Note: every value here is a machine-learned estimate of the named method's result; none was calculated or measured. Some random noise has been added.

Applied to interstitial vanadium placed at the Ta$_{2}$Ni-on-Ge(001) interface (remark: an idealized interface), ML-estimated r²SCAN gives the segregation energy (energy change on moving the dopant from inside the semiconductor to its most stable interface site) as -3.1 eV.
ML-estimated r²SCAN puts the segregation energy per atom (most stable interface position minus a position inside the semiconductor) for one B atom in an interstitial position at the Ge(111) face beneath a layer of Y$_{3}$Si$_{5}$ (AlB2 type with ordered vacancies) (remark: an idealized interface) at about -3.39 eV.
ML-estimated r²SCAN dopant segregation energy (best interface site relative to the semiconductor interior, negative if the interface is preferred) for one Cl atom in an interstitial position at the interface of Si(001) with an overlayer of Ni$_{5}$Ga$_{3}$ (remark: an idealized interface): -2.53 eV.
The ML-estimated r²SCAN number for the bulk-to-interface transfer energy (dopant energy at the best interface site minus that in the semiconductor) of the Nb_i defect sitting between the Zr$_{5}$Ge$_{3}$ (Mn5Si3 type) film and the Si(001) surface (remark: an idealized interface) is -4.20 eV.
For the Fe interstitial placed at the Mo$_{3}$Ge-on-Si(001) interface (remark: an idealized interface), the interfacial dopant segregation energy expected from ML-estimated r²SCAN is about -2.3 eV.
The ML-estimated r²SCAN prediction for the segregation energy of substitutional Ga at the boundary between Si(110) and a film of V$_{3}$Si (remark: an idealized interface) is -1.0 eV.
For the segregation energy (minimum dopant energy over interface sites minus its energy within the semiconductor) of a single S atom replacing Si at the junction of VPt$_{2}$ (relaxed from COD 1538092) and Si(110) (remark: an idealized interface), ML-estimated r²SCAN yields -3.0 eV.
Based on ML-estimated r²SCAN, the minimum segregation energy (interface minus semiconductor interior, at the most favourable site) for the CuGa$_{2}$/Si(111) interface with the Fe interstitial (remark: an idealized interface) is estimated at about -1.2 eV.
